Learned estimates of DFT results for materials that may not exist (not simulated directly)

When amorphous Al61Mg31Ti8 oxide is calculated with ML-r²SCAN (remark: a learned potential made the glass), the per-atom formation energy is -3.06 eV per atom.

We ran ML-r²SCAN+rVV10 on a-Si0.95Al0.05O1.01N0.64 (remark: a learned potential made the glass) and found that its energy of formation ΔE_f is -2.12 eV per atom.

When Ba2Sr3Ca5Zn5 (F-43m) is calculated with ML-r²SCAN, the predicted bandgap is 0.00 eV.

We ran ML-HSE06 + SOC on the SiGe (21.875% Ge)/SiGe (34.375% Ge) heterojunction, strained to Si0.75Ge0.25 (001) (remark: this method failed a lab check) and found that its conduction band step from Si0.78125Ge0.21875 to Si0.65625Ge0.34375 is 0.09 eV.